None of the values below was calculated or measured; each is a machine-learned estimate of what the named method would yield. Some random noise has been added.

In ML-predicted HSE06, the total binding energy (neutral cluster relative to all its separate neutral parts, positive if bound) associated with a cluster of two B and one Mg substituted next to a vacancy in Si-I is 3.4 eV.
If you need the minimum segregation energy (interface minus semiconductor interior, at the most favourable site) for the Hf_i defect in the interfacial region of rhodium silicide/SiGe (100) (remark: an idealized interface), ML-predicted r2SCAN gives -3.75 eV.
Within the ML-predicted HSE06 approximation, the binding energy (positive if they attract) (between neutral defects) for Te on O's site next to interstitial Mo in alpha-quartz GeO2 (P3121) takes the value -0.99 eV.
Note that the ML-predicted HSE06 pair binding energy (energy cost of separating the pair) for neutral defects for Ca on Mg's site next to interstitial F in MgO (Fm-3m) is 1.5 eV.
The ML-predicted r2SCAN work of adhesion (energy per area to part the interface into relaxed surfaces, leaving the impurity where the energy is lower) for cobalt (0001) bonded to Ti-terminated lead titanate (100) with P at a dose of 1.2e15 cm^-2 in between (remark: not checked against measurements) is 0.2 J/m2.
